{"formula": "NaPb2IO6", "sg": "P21/c", "case": "Na migration by the vacancy mechanism, charge: 1, path: the easiest", "xc": "ML-HSE06 on a learned potential's paths", "migration barrier [eV]": 1.11}
{"formula": "Pb4Th3TiO12", "sg": "I4mm, no. 107", "case": "lead vacancy (V_{Pb}) diffusion, ion charge: 2, path: the easiest", "xc": "ML-HSE06 on a learned potential's paths", "migration barrier [eV]": 2.53}
{"formula": "MgWO4", "sg": "I41/a", "case": "Mg migration by the vacancy mechanism, charge: 2, path: the easiest", "xc": "ML-r2SCAN on a learned potential's paths", "migration barrier [eV]": 1.47}
{"formula": "CaAcTcN4", "sg": "C2/m, no. 12", "case": "nitrogen vacancy (V_{N}) diffusion, ion charge: -3, path: the easiest", "xc": "ML-r2SCAN on a learned potential's paths", "migration barrier [eV]": 1.10}